# Output of a DFT surrogate for known or invented materials (not first-principles results)

ML-r2SCAN+rVV10 with HSE06 band edges gives Rh(001) bonded to SnO2(110) an n-type Schottky barrier height of 0.1 eV. ML-r2SCAN+rVV10 with HSE06 band edges gives Pd(001) bonded to rutile-type TiO2(100) an n-type Schottky barrier height of 0.5 eV. ML-r²SCAN gives Y2Na3Nb (P1) an enthalpy of formation of 0.1 eV per atom. ML-HSE06 + SOC gives Zn0.5Cd0.5Se/InP on InP(001) (remark: this method failed a lab check) a conduction-band offset (InP minus Zn0.5Cd0.5Se) of 0.0 eV. ML-r²SCAN gives the Hf-Co-Ni compound HfCoNi2 (P4/mmm, #123) a free-carrier plasma frequency of 3.4 eV. ML-r²SCAN predicts that Sn3TeSe2 (P21/c, #14) has a direction-averaged phonon thermal conductivity of the isotopically pure crystal at 300 K from the Boltzmann transport equation with r2SCAN of 1.0 W/(m K). ML-r2SCAN+U gives cadmium platinum oxide (CdPtO2) (I4122, #98) a predicted energy band gap of 0.7 eV. ML-r²SCAN gives La2ZnNiO6 (R-3) an enthalpy of formation of -2.5 eV per atom.